Estimates from a network trained on simulations for materials that may not exist (not first-principles results)

When a (112̄1) slab of hexagonal AlV₂C₆ in P6/mmm is calculated with ML-r²SCAN, the work function is 4.34 eV.